ML estimates for possibly hypothetical materials (not simulated directly).

ML-r²SCAN run on ZnMg2Ni6 [Fmmm, #69] finished: rms electron group velocity at EF = 3.45 ×10⁵ m/s
ML-r2SCAN+rVV10 run on TaInS4 [P2/m] finished: solar absorptivity of the opaque material = 65.5 %
ML-r²SCAN run on Sr3ZnSb2O9 [P-3m1] finished: density of states effective mass for electrons = 0.236 mₑ
ML-r2SCAN+rVV10 and r2SCAN run on RbKAgF6 [Cm, #8] finished: conduction-band polaron binding energy = 175 meV